Estimates, from a fitted model

For each compound: ML-estimated band gap [eV]; ML-estimated atomic volume [Å³]
P6₃mc Fe₂W₃O₈: 1.13 11.22
Fd3̄m Ge₀.₉₈In₀.₀₂: 0.67 23.2
R3̄m Ge₂Sb₂Te₂S₃: 0.90 25.7
Na2Ta4S4O19: 4.13 13.94
CaH2I2O: 4.93 22.5
LaVS₄: 1.59 22.8
Ir₁.₉₈Tb₀.₀₂F₆: 2.42 12.21
Cs₆CoSbP₂: 0.71 40.1